Task: estimate the ML-DFT (r2SCAN) result for the Ga–Cu exchange defect in cubic CuRh2Ga in #225 (charge: 0).
Answer: energy to exchange two nearby atoms 0.4 eV

Task: estimate the ML-DFT (r2SCAN) result for the Sr–Re exchange defect in triclinic Sr2Cr2Re3Sb2O18 in #2 (charge: 0).
Answer: energy to exchange two nearby atoms 5.2 eV

Task: estimate the ML-DFT (r2SCAN) result for amorphous Y29Ti9.2O61.8 (remark: a learned potential made the glass).
Answer: static dielectric constant 20

Q: What does ML-r2SCAN with hybrid band edges give for the Al2Ti2O7/In2AsP interface (remark: a learned potential made the glass; this method failed a lab check)?
A: The electron barrier is 2.1 eV.